Estimates for ideal, clean interfaces

| crystal | theory | remark | result |
|---|---|---|---|
| Nb (110) grown on CuPN2 (100) | ML-estimated r2SCAN+rVV10 | this method failed a lab check: work of separation | separation work 3.65 J/m^2 |
| TiC (100) grown on Ca4As2O (001) | ML-estimated r2SCAN+rVV10 | this method failed a lab check: work of separation | separation work 0.8 J/m^2 |
| YGa2 (0001) grown on TaGe2 (0001) | ML-estimated r2SCAN+rVV10 | - | separation work 2.76 J/m^2 |
| P-31m Ta2N(11-2-1) on Fm-3m PbSe(110) | ML-estimated r2SCAN+rVV10 | this method failed a lab check: work of separation | separation work 1.91 J/m^2 |
| MoP (10-10) grown on hexagonal BN (0001) | ML-estimated r2SCAN+rVV10 | this method failed a lab check: work of separation | separation work 0.43 J/m^2 |
| YZn (111) grown on SrBi2O4 (100) | ML-estimated r2SCAN+rVV10 | this method failed a lab check: work of separation | separation work 1.31 J/m^2 |
| HfRu (110) grown on ScB12 (111) | ML-estimated r2SCAN+rVV10 | - | separation work 5.34 J/m^2 |
| PtCoO2 (01-12) grown on Cr2AlC (10-10) | ML-estimated r2SCAN+rVV10 | - | separation work 2.53 J/m^2 |
| Pm-3m NbIr3(110) on Fm-3m LaTe(100) | ML-estimated r2SCAN+rVV10 | - | separation work 2.86 J/m^2 |
| FeB (110) grown on Nb (110) | ML-estimated r2SCAN+rVV10 | - | separation work 4.1 J/m^2 |
| YPt3 (110) grown on Os (0001) | ML-estimated r2SCAN+rVV10 | - | separation work 4.49 J/m^2 |
| C2/m CuNbO3(110) on I4/mmm Ca4Sb2O(001) | ML-estimated r2SCAN+rVV10 | - | separation work 0.97 J/m^2 |
| CoAl (111) grown on NiGe (001) | ML-estimated r2SCAN+rVV10 | - | separation work 3.81 J/m^2 |
| AlInAs2 (100) [zincblende (110)] grown on Cu3TaTe4 (100) | ML-estimated r2SCAN+rVV10 | - | separation work 0.47 J/m^2 |
| Al (111) grown on MgAl2C2 (0001) | ML-estimated r2SCAN+rVV10 | this method failed a lab check: work of separation | separation work 1.34 J/m^2 |
| Im-3m Nb(100) on I41/amd ScVO4(101) | ML-estimated r2SCAN+rVV10 | this method failed a lab check: work of separation | separation work 2.37 J/m^2 |
| MgAu (110) grown on BiAlO3 (11-20) | ML-estimated r2SCAN+rVV10 | this method failed a lab check: work of separation | separation work 1.48 J/m^2 |
| DyH2 (110) grown on MoO3 (100) | ML-estimated r2SCAN+rVV10 | this method failed a lab check: work of separation | separation work 2.56 J/m^2 |
| ScPd3 (111) grown on TiSe2 (0001) | ML-estimated r2SCAN+rVV10 | - | separation work 1.55 J/m^2 |
| Zr3Te (100) grown on Ni3S2 (10-11) | ML-estimated r2SCAN+rVV10 | - | separation work 2.82 J/m^2 |
| VTc (111) grown on AlTi4N3 (0001) | ML-estimated r2SCAN+rVV10 | - | separation work 4.69 J/m^2 |
| C2/m Nb6C5(021) on Pm-3m CoGa(110) | ML-estimated r2SCAN+rVV10 | - | separation work 2.81 J/m^2 |
| WC (10-10) grown on HfIr3 (110) | ML-estimated r2SCAN+rVV10 | - | separation work 5.34 J/m^2 |
| Al (111) grown on ZrIr3 (100) | ML-estimated r2SCAN+rVV10 | - | separation work 6 J/m^2 |
| RuAl (110)/YVO4 (110) stack | ML-estimated r2SCAN+rVV10 | this method failed a lab check: a work of adhesion's change between two substrates | ideal work of separation (W_sep) 1.06 J/m^2 |
| MgB2 (10-11) grown on MoP (0001) | ML-estimated r2SCAN+rVV10 | - | separation work 4.72 J/m^2 |
| I4/mmm Pa(110) on P41212 Ti5Si4(001) | ML-estimated r2SCAN+rVV10 | - | separation work 3.49 J/m^2 |
| TiAl3 (001) grown on In (001) | ML-estimated r2SCAN+rVV10 | - | separation work 2.05 J/m^2 |
| LaRh (001) grown on Pd2Si (0001) | ML-estimated r2SCAN+rVV10 | - | separation work 2.82 J/m^2 |
| Ca (111)/MoSi-terminated Mo3Si (001) stack | ML-estimated r2SCAN+rVV10 | this method has passed no lab check, and failed one on pairs that react | ideal work of separation (W_sep) 2.37 J/m^2 |
| Pd3Sn (111) grown on Ti3Al (0001) | ML-estimated r2SCAN+rVV10 | - | separation work 4.32 J/m^2 |
| Ba (110)/BaF2 (111) stack | ML-estimated r2SCAN+rVV10 | this method failed a lab check: a work of adhesion's change between two substrates | ideal work of separation (W_sep) 0.44 J/m^2 |